{"compound": "Sc₃SnTe₆", "space_group": "Pca2₁", "method": "ML-r2SCAN+rVV10", "magnetic moment per atom [μ_B/atom]": 0.000}
{"compound": "Co₂Ir", "space_group": "Cmcm", "method": "ML-r2SCAN", "ε2^inter(1.5 eV)": 41.8}
{"compound": "C₂₀H₁₈F₄N₂NiO₆", "space_group": "P1̄", "method": "ML-HSE06", "predicted band-gap energy (incl. SOC) [eV]": 4.02}
{"compound": "HfCoAl₂", "space_group": "Cmcm", "method": "ML-r2SCAN", "lowest principal unscreened plasma frequency [eV]": 2.88}